Properties predicted by machine learning for real and hypothetical materials.

With ML-r²SCAN with HSE06's shift, we obtain for amorphous Hf88Ti7Zr5 oxide (remark: a learned potential made the glass; this method failed a lab check) a predicted optical band gap (Tauc) of 4.5 eV.
Calculations on melt-quenched amorphous 54SiO2-46ZnO (mol%) with ML-r²SCAN with HSE06's shift (remark: a learned potential made the glass; this method failed a lab check) yield a predicted optical band gap (Tauc) of 4.2 eV.
With ML-r²SCAN with HSE06's shift, we obtain for melt-quenched amorphous Al0.49Sr0.32Hf0.19O0.574N0.574 (remark: a learned potential made the glass; this method failed a lab check) a predicted optical band gap (Tauc) of 3.6 eV.
Calculations on amorphous Ba50Si42Y8 oxide with ML-r²SCAN with HSE06's shift (remark: a learned potential made the glass; this method failed a lab check) yield a predicted optical band gap (Tauc) of 5.7 eV.
Calculations on melt-quenched amorphous 64.9TeO2-30.4La2O3-4.7Ta2O5 (mol%) with ML-r²SCAN with HSE06's shift (remark: a learned potential made the glass; this method failed a lab check) yield a predicted optical band gap (Tauc) of 3.9 eV.
Calculations on melt-quenched amorphous Hf32Ag8Se60 with ML-r²SCAN with HSE06's shift (remark: a learned potential made the glass; this method failed a lab check) yield a predicted optical band gap (Tauc) of 2.2 eV.
Calculations on amorphous Mg87Ca13 oxide with ML-r²SCAN with HSE06's shift (remark: a learned potential made the glass; this method failed a lab check) yield a predicted optical band gap (Tauc) of 4.2 eV.
With ML-r²SCAN with HSE06's shift, we obtain for melt-quenched amorphous 72.4B2O3·27.6CaO (remark: a learned potential made the glass; this method failed a lab check) a predicted optical band gap (Tauc) of 7.3 eV.
With ML-r²SCAN with HSE06's shift, we obtain for melt-quenched amorphous Lu0.66Si0.17B0.17O0.776N0.539 (remark: a learned potential made the glass; this method failed a lab check) a predicted optical band gap (Tauc) of 3.9 eV.
Calculations on amorphous Ge42B11Te33Se14 with ML-r²SCAN with HSE06's shift (remark: a learned potential made the glass; this method failed a lab check) yield a predicted optical band gap (Tauc) of 0.6 eV.
Calculations on melt-quenched amorphous Ga14Te10Se76 with ML-r²SCAN with HSE06's shift (remark: a learned potential made the glass; this method failed a lab check) yield a predicted optical band gap (Tauc) of 1.1 eV.
Calculations on melt-quenched amorphous 49.2PbO-11.7Ta2O5-20.1TiO2-19ZrO2 (mol%) with ML-r²SCAN with HSE06's shift (remark: a learned potential made the glass; this method failed a lab check) yield a predicted optical band gap (Tauc) of 3.7 eV.
Calculations on melt-quenched amorphous Sn24As31Se45 with ML-r²SCAN with HSE06's shift (remark: a learned potential made the glass; this method failed a lab check) yield a predicted optical band gap (Tauc) of 0.9 eV.
With ML-r²SCAN with HSE06's shift, we obtain for amorphous Al81Sr19 oxide (remark: a learned potential made the glass; this method failed a lab check) a predicted optical band gap (Tauc) of 5.4 eV.
Calculations on melt-quenched amorphous 80.2La2O3·19.8HfO2 with ML-r²SCAN with HSE06's shift (remark: a learned potential made the glass; this method failed a lab check) yield a predicted optical band gap (Tauc) of 5.0 eV.
Calculations on melt-quenched amorphous 54HfO2-32TiO2-14BaO (mol%) with ML-r²SCAN with HSE06's shift (remark: a learned potential made the glass; this method failed a lab check) yield a predicted optical band gap (Tauc) of 4.4 eV.
With ML-r²SCAN with HSE06's shift, we obtain for amorphous Fe oxide (remark: a learned potential made the glass; this method failed a lab check) a predicted optical band gap (Tauc) of 3.8 eV.
With ML-r²SCAN with HSE06's shift, we obtain for melt-quenched amorphous 56MgO-29.7HfO2-10.9La2O3-3.4Al2O3 (mol%) (remark: a learned potential made the glass; this method failed a lab check) a predicted optical band gap (Tauc) of 5.5 eV.
With ML-r²SCAN with HSE06's shift, we obtain for melt-quenched amorphous Si0.44Ge0.41Y0.15O0.845N0.72 (remark: a learned potential made the glass; this method failed a lab check) a predicted optical band gap (Tauc) of 4.1 eV.
With ML-r²SCAN with HSE06's shift, we obtain for amorphous Si64Lu22Zr14 oxide (remark: a learned potential made the glass; this method failed a lab check) a predicted optical band gap (Tauc) of 5.8 eV.
With ML-r²SCAN with HSE06's shift, we obtain for melt-quenched amorphous 82SiO2-9.3In2O3-8.7HfO2 (mol%) (remark: a learned potential made the glass; this method failed a lab check) a predicted optical band gap (Tauc) of 5.0 eV.
Calculations on melt-quenched amorphous 49.5In2O3-29.9Al2O3-7.5Ga2O3-13.1SiO2 (mol%) with ML-r²SCAN with HSE06's shift (remark: a learned potential made the glass; this method failed a lab check) yield a predicted optical band gap (Tauc) of 3.0 eV.
With ML-r²SCAN with HSE06's shift, we obtain for melt-quenched amorphous 59Y2O3·41Sc2O3 (remark: a learned potential made the glass; this method failed a lab check) a predicted optical band gap (Tauc) of 5.3 eV.
With ML-r²SCAN with HSE06's shift, we obtain for melt-quenched amorphous 57.5Ta2O5-28.3GeO2-14.2TiO2 (mol%) (remark: a learned potential made the glass; this method failed a lab check) a predicted optical band gap (Tauc) of 4.6 eV.